Output of a DFT surrogate for materials that may not exist.

According to ML-HSE06, amorphous Te13Ge9Se54Ga24 (remark: a learned potential made the glass) has a predicted band gap E_g excluding band-tail states of 1.99 eV.
At the ML-r2SCAN+D3 level, amorphous As33Ge4Se58Te5 (remark: a learned potential made the glass) shows a predicted band gap E_g excluding band-tail states of 1.64 eV.
According to ML-HSE06, amorphous Ge17As22S61 (remark: a learned potential made the glass) has a predicted band gap E_g excluding band-tail states of 2.92 eV.
According to ML-r2SCAN+D3, glassy Ge₃₃As₃₄Se₁₀S₂₃ (remark: a learned potential made the glass) has a predicted band gap E_g excluding band-tail states of 1.42 eV.